None of the values below was calculated or measured; each is a machine-learned estimate of what the named method would yield. Some random noise has been added.

For Y(0001) bonded to tetragonal zirconia-type ZrO2(001) with a sheet density of 1.2e15 Cl atoms per cm² in between (remark: this method failed a lab check: a work of adhesion's change between two substrates), the relaxed separation work expected from estimated r2SCAN+rVV10 is 1.4 J/m².
Using estimated r2SCAN+rVV10, we find that the work of separation after relaxation for Au(001) on FeB-type TiSi(110) with an amount of Mn equivalent to 1/2 ML trapped beneath the film (remark: this method has passed no lab check, and failed one on pairs that react) is 3.0 J/m².
Q: What is the estimated r2SCAN+rVV10 interfacial work of separation (both surfaces relaxed, impurity retained by the one that binds it more strongly) for an overlayer of Zn(0001) on C-ended WC(0001) (tungsten carbide structure) with a sheet density of 1.4e15 N atoms per cm² at the buried interface (remark: this method has passed no lab check, and failed one on pairs that react)? A: 1.96 J/m².
The predicted interfacial work of separation for the interface between Pt3Sn(111) and litharge-type PbO(001) containing H at 0.67 monolayer coverage (remark: this method failed a lab check: a work of adhesion's change between two substrates), using estimated r2SCAN+rVV10, is 0.3 J/m2.
In the case of CuAu(101) bonded to cuprite-type Cu2O(111) with 0.62 ML of F in between (remark: this method failed a lab check: a work of adhesion's change between two substrates), the relaxed interfacial work of separation from estimated r2SCAN+rVV10 is 1.6 J/m2.
With the estimated r2SCAN functional, the work of separation (relaxed separated slabs minus the joined interface, per unit area, with the impurity on its preferred side) for the Pd(111)/B-type pentoxide-type Nb2O5(111) boundary decorated with Mg at a dose of 5.0e14 cm^-2 (remark: not checked against measurements) works out to 1.7 J/m².
According to estimated r2SCAN, the relaxed separation work (lower of the values for leaving the impurity on the film or on the substrate) for Ru(0001) deposited over 10.3 atoms of O per square nanometre on C-ended tungsten carbide-type WC(0001) (remark: not checked against measurements) equals 1.42 J/m².
What does estimated r2SCAN+rVV10 give for the work of separation (relaxed separated slabs minus the joined interface, per unit area, with the impurity on its preferred side) of the Cr(110)/VSi-ended V3Si(001) (A15 structure) interface with H at a dose of 6.1e14 cm^-2 (remark: this method has passed no lab check, and failed one on pairs that react)? 3.9 J/m².
For the Au(001)/aluminium diboride-type ScB2(10-11) boundary decorated with S at a coverage of 1.12 ML (remark: this method has passed no lab check, and failed one on pairs that react), the estimated r2SCAN+rVV10 film-substrate work of separation (including relaxation, with the impurity remaining on the surface where it is more stable) is 0.87 J/m².
Using estimated r2SCAN, we find that the relaxed adhesion energy (work per area to split the interface, minimized over which surface keeps the impurity) for an interface holding Cl at a coverage of 0.85 ML between Pd(001) and rutile-type SnO2(101) (remark: not checked against measurements) is 0.20 J/m².
The value we adopt for the estimated r2SCAN+rVV10 interfacial work of separation of the Cu(111)-on-YTaO4(010) (M′-fergusonite structure) interface carrying O at 13.0 atoms per nm² (remark: this method failed a lab check: a work of adhesion's change between two substrates) is about 0.4 J/m2.
For a layer of Ag(111) on a substrate of rutile-type IrO2(100) with S at a coverage of 1/2 ML sandwiched between them (remark: this method has passed no lab check, and failed one on pairs that react), the relaxed film-substrate work of separation expected from estimated r2SCAN+rVV10 is 1.5 J/m2.
We report the estimated r2SCAN+rVV10 interfacial work of separation for the Pt(111)-on-SiO2(001) (α-cristobalite structure) interface carrying O at a coverage of 0.20 ML (remark: this method failed a lab check: a work of adhesion's change between two substrates) as about 1.6 J/m².
We consider RuAl(110) on MoB(112) (α-MoB structure) with 2.6 atoms/nm² of Cl where the two meet (remark: this method has passed no lab check, and failed one on pairs that react), for which the estimated r2SCAN+rVV10 relaxed film-substrate work of separation is 1.79 J/m².
In estimated r2SCAN+rVV10, the work of separation (relaxed separated slabs minus the joined interface, per unit area, with the impurity on its preferred side) associated with LiCl(001) (rock salt structure) covered first with B at a coverage of 1/4 ML and then with Pt(001) (remark: this method failed a lab check: a work of adhesion's change between two substrates) is 0.7 J/m².
The predicted interfacial work of separation for the Nb(110)/polar orthorhombic hafnia-type HfO2(210) junction incorporating Cl impurities at 7.9e14 cm⁻² (remark: not checked against measurements), using estimated r2SCAN, is about 0.5 J/m².
System: Tl(0001) on lithium niobate-type LiTaO3(10-10) with 11.4 atoms of O per square nanometre where the two meet (remark: this method failed a lab check: a work of adhesion's change between two substrates); functional: estimated r2SCAN+rVV10; relaxed work of separation: 0.3 J/m².
For the Ag(111)/N-ended ε-Fe2N-type Ta2N(11-21) boundary decorated with a sheet density of 6.9e14 Cl atoms per cm² (remark: this method has passed no lab check, and failed one on pairs that react), estimated r2SCAN+rVV10 gives the relaxed separation energy per unit area as 0.69 J/m².
